Rough figures, taken from calculations and perturbed at random

cubic diamond (C), Ge-S pair (Ge_C–S_C) by approximate hybrid DFT (HSE06) -> (0/+) donor level above the valence band 3.63 eV
corundum (Al2O3), Ca-vacancy pair (Ca_Al–V_Al) by approximate hybrid DFT (HSE06) (remark: Ca_Al–v_Al(-4) may not be converged; Ca_Al–v_Al can rearrange into a lower defect) -> (4−/3−) transition level above the valence band 2.7 eV
hexagonal BN, B-N pair (B_N–N_B) by approximate hybrid DFT (HSE06) -> (0/+) donor level above the valence band 0.51 eV
monoclinic HfO2 (P21/c), Ba-N pair (Ba_Hf–N_O) by approximate hybrid DFT (HSE06) -> (−/2+) transition level above the valence band 2.04 eV
4H-SiC, B-Be pair (B_C–Be_Si) by approximate hybrid DFT (HSE06) (remark: B_C–Be_Si(+2) can rearrange into a lower defect; B_C–Be_Si(+2) has rearranged away from the named sites; B_C–Be_Si can rearrange into a lower defect) -> (−/2+) transition level above the valence band 0.54 eV
CuAu-I ordered InGaAs2 (P-4m2), S-vacancy pair (S_As–V_Ga), alloy with ordered site occupancy by approximate hybrid DFT (HSE06) (remark: S_As–v_Ga(0) may not be converged) -> (−/0) acceptor level above the valence band -0.04 eV
zinc telluride (ZnTe), tellurium divacancy (V_Te–V_Te) by approximate hybrid DFT (HSE06) (remark: v_Te–v_Te can rearrange into a lower defect) -> (2+/4+) transition level above the valence band -0.07 eV
hafnium zirconium oxide (HfZrO4) (Pc), Ga-Ta pair (Ga_Hf–Ta_Hf), alloy with ordered site occupancy by approximate hybrid DFT (HSE06) -> (2−/−) double acceptor level above the valence band 5.92 eV
alpha-quartz SiO2 (P3221), C-Cu pair (C_O–Cu_i) by approximate hybrid DFT (HSE06) (remark: C_O–Cu_i(+3) may not be converged; the host may rearrange around C_O–Cu_i(+3)) -> (2+/3+) triple donor level above the valence band 0.34 eV
indium phosphide (InP), O-vacancy pair (O_P–V_In) by approximate hybrid DFT (HSE06) (remark: O_P–v_In(+4) can rearrange into a lower defect; the host may rearrange around O_P–v_In(+4); O_P–v_In(+2) can rearrange into a lower defect; O_P–v_In can rearrange into a lower defect; the host may rearrange around O_P–v_In(+2); at or just beyond a band edge in HSE06) -> (2+/4+) transition level above the valence band 0.19 eV
2H-WS2, Mo-H pair (Mo_W–H_i) by approximate hybrid DFT (HSE06) -> (0/+) donor level above the valence band 1.12 eV
beta-Ga2O3 (C2/m), Si on Ga's site next to a vacancy of Ga by approximate hybrid DFT (HSE06) (remark: Si_Ga–v_Ga(+2) can rearrange into a lower defect; the host may rearrange around Si_Ga–v_Ga(+2); the host may rearrange around Si_Ga–v_Ga(+1); Si_Ga–v_Ga can rearrange into a lower defect) -> (+/2+) double donor level above the valence band 0.3 eV
zinc oxide (ZnO), Sn-Sn pair (Sn_Zn–Sn_Zn) by approximate hybrid DFT (HSE06) (remark: Sn_Zn–Sn_Zn(+4) may not be converged) -> (2+/4+) transition level above the valence band 1.4 eV
zinc blende SiGe, vacancy-H pair (V_Ge–H_i), alloy with ordered site occupancy by approximate hybrid DFT (HSE06) (remark: v_Ge–H_i(+1) can rearrange into a lower defect; v_Ge–H_i(0) can rearrange into a lower defect; at or just beyond a band edge in HSE06) -> (0/+) donor level above the valence band 0.47 eV
indium gallium zinc oxide (InGaZnO4) (P2/m), F-Li pair (F_O–Li_Zn), alloy with ordered site occupancy by approximate hybrid DFT (HSE06) -> (0/+) donor level above the valence band 0.15 eV
ZrSiO4 (I41/amd), F on O's site next to F on O's site by approximate hybrid DFT (HSE06) (remark: F_O–F_O(0) has rearranged away from the named sites; the host may rearrange around F_O–F_O(0); the host may rearrange around F_O–F_O(-1)) -> (−/0) acceptor level above the valence band 6.24 eV
bixbyite In2O3, N-F pair (N_O–F_i) by approximate hybrid DFT (HSE06) (remark: N_O–F_i(+3) can rearrange into a lower defect; N_O–F_i(+3) is lower with its parts further apart; N_O–F_i(+1) can rearrange into a lower defect; the host may rearrange around N_O–F_i(+1); N_O–F_i can rearrange into a lower defect) -> (+/3+) transition level above the valence band 1 eV
β-Si3N4 (P63/m), O-Si pair (O_N–Si_N) by approximate hybrid DFT (HSE06) -> (2−/−) double acceptor level above the valence band 4.85 eV
rutile SnO2 (P42/mnm), F-vacancy pair (F_O–V_Sn) by approximate hybrid DFT (HSE06) (remark: the host may rearrange around F_O–v_Sn(+1); the host may rearrange around F_O–v_Sn(0); F_O–v_Sn can rearrange into a lower defect) -> (0/+) donor level above the valence band 1.45 eV
gallium nitride (GaN), S-vacancy pair (S_N–V_N) by approximate hybrid DFT (HSE06) -> (+/2+) double donor level above the valence band 2.67 eV
gallium phosphide (GaP), Si-vacancy pair (Si_Ga–V_P) by approximate hybrid DFT (HSE06) (remark: Si_Ga–v_P can rearrange into a lower defect) -> (0/2+) transition level above the valence band 0.93 eV
Si, N-Sn pair (N_Si–Sn_Si) by approximate hybrid DFT (HSE06) -> (0/+) donor level above the valence band 0.99 eV
aluminum nitride (AlN), Mg-Mg pair (Mg_Al–Mg_Al) by approximate hybrid DFT (HSE06) -> (0/+) donor level above the valence band 0.44 eV
2H-MoS2 (P63/mmc), C on S's site by approximate hybrid DFT (HSE06) -> (2−/−) double acceptor level above the valence band 1.2 eV
monoclinic ZrO2 (P21/c), Ge-N pair (Ge_Zr–N_O) by approximate hybrid DFT (HSE06) -> (+/3+) transition level above the valence band 1.68 eV
cadmium telluride (CdTe), I-vacancy pair (I_Te–V_Cd) by approximate hybrid DFT (HSE06) -> (−/+) transition level above the valence band 0.25 eV
rutile GeO2 (P42/mnm), As-vacancy pair (As_Ge–V_Ge) by approximate hybrid DFT (HSE06) (remark: As_Ge–v_Ge(+1) can rearrange into a lower defect; the host may rearrange around As_Ge–v_Ge(+1); the host may rearrange around As_Ge–v_Ge(0); As_Ge–v_Ge can rearrange into a lower defect) -> (0/+) donor level above the valence band 1.31 eV
cubic Y2O3, vacancy-H pair (V_Y–H_i) by approximate hybrid DFT (HSE06) (remark: the host may rearrange around v_Y–H_i(+1)) -> (2−/+) transition level above the valence band 1.61 eV